{"formula": "Ce2CoGa8", "sg": "P4/mmm", "xc": "ML-r2SCAN", "energy of formation [eV per atom]": -0.48}
{"formula": "Al7C3N3", "sg": "P6_3mc", "xc": "ML-r2SCAN", "mean linear thermal expansion at 300 K [ppm/K]": 4.6}